According to ML-r²SCAN+rVV10, BaInAlSe4(101) surface (space group P4/nbm) (from the bulk band edges) has an IP of 6.00 eV.